Values estimated by a neural network for materials that may not exist.

We ran ML-r2SCAN+rVV10 on melt-quenched amorphous 47.3PbO-45.2TeO2-7.5La2O3 (mol%) (remark: a learned potential made the glass) and found that its energy of formation is -1.6 eV atom⁻¹.
When amorphous La28Te33As31S8 is calculated with ML-r2SCAN+rVV10 (remark: a learned potential made the glass), the energy of formation is -0.9 eV atom⁻¹.
When a-Zr60Ni23Y12Si5 is calculated with ML-r2SCAN (remark: a learned potential made the glass), the energy of formation is -0.2 eV atom⁻¹.
We ran ML-r2SCAN+rVV10 on melt-quenched amorphous Sb53Te41S6 (remark: a learned potential made the glass) and found that its energy of formation is 0.0 eV atom⁻¹.